Machine-learning estimates, not calculations

Zr on Hf's site next to interstitial Co in monoclinic HfO2 (P21/c) was studied in ML-predicted HSE06, where its binding energy of the complex (positive = bound) for Zr_Hf× + Co_i× → (Zr_Hf–Co_i)× equals 0.08 eV.
Within estimated HSE06, a P_Si-Pd_Si pair in 4H-CSi is found to have a binding energy of the complex (positive = bound) for neutral pair from neutral constituents of 2.52 eV.
A P_Al-S_O pair in alpha-Al2O3 was studied in surrogate HSE06, where its binding energy of the complex (positive = bound) for Fermi level in the middle of the gap equals 0.88 eV.